Estimates, from a fitted model

For each compound: ML-estimated phonon thermal conductivity [W/(m K)]; ML-estimated formation enthalpy [eV/atom]
RuGe0.09Sb2Te0.91 = 1.4 -0.29
La3.2Nd0.8Co4Bi = 2.4 -0.35
BaCuSb = 2.6 -0.75
GaN0.93C0.07 = 69 -0.66
Ca11CdGa3As11 = 1.3 -1.07
SnNbAs = 5.5 -0.45
Cu0.005Li0.005Bi2S3 = 1.0 -0.30
SmYSn = 3.7 -0.77
TmC2Rh3 = 7.3 -0.43
SrIn2O2 = 2.9 -1.84
CuIn0.21Al0.79Te2 = 4.1 -0.43
AuP2 = 2.5 -0.13
LuNi0.87Co0.13Sb = 3.8 -0.88
Cu0.9GaZn0.1Se2 = 4.7 -0.59
SnHgAg2Te4 = 0.51 -0.15
Lu2RhAl3 [P63/mmc] = 4.9 -0.78
rhombohedral RbCrSe2 [R3m] = 2.4 -1.01
CaZn2Bi2 = 1.9 -0.40
PdSb2Al = 3.3 -0.42
AlRh4Se8 = 5.2 -0.60
Nb0.68Ta0.17CoSb = 3.2 -0.35
MgNb(PdGe)2 [F-43m] = 3.6 -0.56
AlSiTe3 = 1.9 -0.37
Sr0.94Co4Mg11.7079Sc0.3621 = 2.7 -0.04